Approximate values: calculated results with some random noise added.

For Pnnm RuAs2(101) on I-42m Cu2CdSnTe4(001), the approximate r2SCAN+rVV10 with HSE06 band edges VBM of the film relative to the substrate is about 0.01 eV.
Our approximate r2SCAN+rVV10 with HSE06 band edges estimate of the VBM of the film relative to the substrate for cubic ZnS (110) on orthorhombic AlGaN<sub>2</sub> (100) [wurtzite (11-20)] is 0.39 eV.
The VBM of the film relative to the substrate that approximate r2SCAN+rVV10 with HSE06 band edges assigns to hexagonal GaN (11-20) on cubic CoAl<sub>2</sub>O<sub>4</sub> (111) is about -0.81 eV.
Based on approximate r2SCAN+rVV10 with HSE06 band edges, the VBM of the film relative to the substrate for M'-GdTaO<sub>4</sub> (11-1) on cubic SiC<sub>2</sub>N<sub>4</sub> (100) (remark: 4f levels left out) is estimated at -1.53 eV.
Evaluating the VBM of the film relative to the substrate for cubic ScAuSn (110) on tetragonal AgAlSe<sub>2</sub> (101) with approximate r2SCAN+rVV10 with HSE06 band edges gives about 1.1 eV.
The approximate r2SCAN+rVV10 with HSE06 band edges data give the VBM of the film relative to the substrate for rhombohedral Ba<sub>3</sub>W<sub>2</sub>O<sub>9</sub> (11-23) on cubic K<sub>2</sub>Se (110) as -2.6 eV.
Within approximate r2SCAN+rVV10 with HSE06 band edges, the VBM of the film relative to the substrate for trirutile MgTa<sub>2</sub>O<sub>6</sub> (101) on wolframite InNbO<sub>4</sub> (010) comes to about -0.5 eV.
Turning to rhombohedral NaLuS<sub>2</sub> (0001) on hexagonal MoSe<sub>2</sub> (0001), the approximate r2SCAN+rVV10 with HSE06 band edges VBM of the film relative to the substrate amounts to 0.87 eV.
Note that the approximate r2SCAN+rVV10 with HSE06 band edges VBM of the film relative to the substrate for L-Mg<sub>2</sub>NF (001) on tetragonal Pb<sub>2</sub>ZrTiO<sub>6</sub> (110) [perovskite (100)] is about 0.12 eV.
For rhombohedral Bi<sub>2</sub>Te<sub>3</sub> (0001) on rhombohedral LaAlO<sub>3</sub> (01-12), the VBM of the film relative to the substrate expected from approximate r2SCAN+rVV10 with HSE06 band edges is 0.6 eV.
The table lists the approximate r2SCAN+rVV10 with HSE06 band edges VBM of the film relative to the substrate for orthorhombic Ag<sub>2</sub>SO<sub>4</sub> (001) on P-AuBr (001) as -0.71 eV.
